Crystal & Symmetry & System & Functional & Remark & Result \\
\hline
Ba$_{3}$SiO$_{5}$ (001) deposited on rhombohedral Ga$_{2}$O$_{3}$ (01-12) & - & - & ML-r²SCAN+rVV10 with HSE06 band edges & - & ΔE$_{v}$ (Ba$_{3}$SiO$_{5}$ relative to Ga$_{2}$O$_{3}$) 2.2 eV \\
manganese sesquioxide (Mn$_{2}$O$_{3}$) & Fdd2 & neutral oxygen vacancy, O-rich & ML-DFT-r2SCAN & - & formation energy E$_{f}$ 3.3 eV \\
LiSbTe$_{2}$ & R-3m & - & ML-r²SCANh & - & static k value 138 \\
Pd$_{3}$Ru/amorphous Al$_{2}$O$_{3}$ stack & - & - & ML-DFT-r2SCAN & a learned potential made the glass & unrelaxed work of adhesion 1.1 J/m^2 \\